compound & space group & system & functional & remark & result \\
\hline
MnNb$_{2}$Pd$_{8}$Sc & P4/mbm & - & ML-r2SCAN meta-GGA & - & shear modulus 67 GPa \\
Ge4TeSe3 & R3m & - & ML-r2SCAN+rVV10 & - & mean lattice thermal conductivity with one isotope of each element at 300 K by the Boltzmann equation in r2SCAN 2.3 W/(m K) \\
InMn4 & P6/mmm & (21-30) surface & ML-r2SCAN meta-GGA & - & work function 4.1 eV \\
non-crystalline SiO$_{2}$-Ta$_{2}$O$_{5}$ (molar ratio 71:29) & - & - & ML-r2SCAN+rVV10 & a learned potential made the glass & Young's modulus 72 GPa \\